Surrogate-model predictions

compound  theory  remark  ideal work of separation [J/m^2]
MoN(10-11) on Pd4Se(100)  surrogate r2SCAN+rVV10  -  3.12
Nb3B2(110) on Cu2GeS3(010)  surrogate r2SCAN+rVV10  this method failed a lab check: work of separation  3.63
Pt2Si(101) on CuAl(001)  surrogate r2SCAN+rVV10  -  2.76
tetragonal YSi2(001) on ZrW2(110)  surrogate r2SCAN+rVV10  -  4.25
R32 Ni3Se2(10-11) on Imm2 SrSi6N8(100)  surrogate r2SCAN+rVV10  this method failed a lab check: work of separation  1.06
TiN(001) coating on KCl(001) (rock salt type)  surrogate r2SCAN+rVV10  this method failed a lab check: a work of adhesion's change between two substrates  0.34
I-42m NiSi3P4(100) on P41212 SiO2(100)  surrogate r2SCAN+rVV10  -  1.59
TiN(001) coating on GaN(10−10) (wurtzite type)  surrogate r2SCAN+rVV10  this method failed its lab check  1.23
CaBr2(010) on HgCdO2(100)  surrogate r2SCAN+rVV10  -  0.88
Sc5Si3(0001) on Cu2CdSiSe4(010)  surrogate r2SCAN+rVV10  this method failed a lab check: work of separation  2.13
NbRh3(100) on Ge(110)  surrogate r2SCAN+rVV10  this method failed a lab check: work of separation  3.94
Co2MnSi(110) on CuGaSe2(110)  surrogate r2SCAN+rVV10  this method failed a lab check: work of separation  1.75
P42/mnm MgF2(101) on F-43m BP(110)  surrogate r2SCAN+rVV10  -  0.73
Ti2InN(0001) on ZrRh3(100)  surrogate r2SCAN+rVV10  -  5.82
Fm-3m HoTe(100) on I4/mmm ZrH2(101)  surrogate r2SCAN+rVV10  -  1.2
Nb2AlC(0001) on HfTe5(021)  surrogate r2SCAN+rVV10  -  2.66